Surrogate-model predictions

We ran estimated r²SCAN+rVV10 on tetragonal SrNb₄O₆ (001) on cubic Fe (111) and found that its work of separation is 1.9 J/m². We ran estimated r²SCAN+rVV10 on WC-type ZrTe (11-20) on L12 NbRh₃ (100) and found that its work of separation is 3.1 J/m². We ran estimated r²SCAN+rVV10 on half-Heusler YPtSb (110) on rhombohedral KPrO₂ (0001) and found that its work of separation is 0.5 J/m². We ran estimated r²SCAN+rVV10 on hexagonal Tb (10-10) on cubic SrTiO₃ (110) (remark: this method failed a lab check: work of separation) and found that its work of separation is 2.2 J/m².